Crystal  Symmetry  Functional  Remark  Highest-frequency Γ mode without LO–TO splitting [cm⁻¹]
CeHf7Se16  Immm, No. 71  ML-HSE06  without LO-TO splitting  235
Ac3GaO6  R-3, No. 148  ML-r²SCAN  without LO-TO splitting  570
FeGa2O4  I41/amd  ML-r²SCAN+U  without LO-TO splitting  684
TiOSe  P4/nmm, No. 129  ML-r²SCAN  without LO-TO splitting  605
Li2TiO3  C2/c, No. 15  ML-r²SCAN  without LO-TO splitting  730
CaNiPdO(PO4)2  P-1, No. 2  ML-r²SCAN+U  without LO-TO splitting  1115
Ba2SrCaTi4N8  P4mm  ML-r²SCAN  without LO-TO splitting  826
Pr3DyBe2Si8O24  Pna2_1, No. 33  ML-r²SCAN  without LO-TO splitting  1207